Estimates for ideal, clean interfaces

Formula & Functional & Remark & Work of separation [J/m²] \\
\hline
monoclinic Pt$_{5}$Se$_{4}$ (001)/tetragonal ruthenium dioxide (110) junction & ML-predicted r2SCAN+rVV10 & - & 0.96 \\
I4/mmm BaO2(001) on I41/a SrMoO4(001) & ML-predicted r2SCAN+rVV10 & - & 0.72 \\
cubic lithium antimonide (100)/cubic ceria (110) junction & ML-predicted r2SCAN+rVV10 & - & 1.81 \\
Fm-3m TbTe(100) on Fm-3m TaC(100) & ML-predicted r2SCAN+rVV10 & - & 1.21 \\
interface between gold (111) and magnesium fluoride (110) & ML-predicted r2SCAN+rVV10 & this method failed a lab check: a work of adhesion's change between two substrates & 0.45 \\
cubic manganese selenide (100)/trigonal erbium oxyselenide (01-11) junction & ML-predicted r2SCAN+rVV10 & - & 1 \\
hexagonal titanium (0001)/silicon carbide (111)B (F-43m) junction & ML-predicted r2SCAN+rVV10 & this method failed a lab check: work of separation & 6.37 \\
hexagonal LaCu$_{2}$ (10-11)/orthorhombic germanium monosulfide (100) junction & ML-predicted r2SCAN+rVV10 & this method failed a lab check: work of separation & 1.38 \\
Pm-3m Ni3Ge(110) on I41/amd YPO4(110) & ML-predicted r2SCAN+rVV10 & this method failed a lab check: work of separation & 1.3 \\
Pm-3m TiRu(100) on Fm-3m RbCl(100) & ML-predicted r2SCAN+rVV10 & this method failed a lab check: work of separation & 0.54 \\
hexagonal nickel nitride (0001)/cubic cadmium oxide (100) junction & ML-predicted r2SCAN+rVV10 & this method failed a lab check: work of separation & 2.05 \\
cubic LaNi$_{2}$ (110)/rhombohedral tellurium trioxide (01-12) junction & ML-predicted r2SCAN+rVV10 & this method failed a lab check: work of separation & 5.11 \\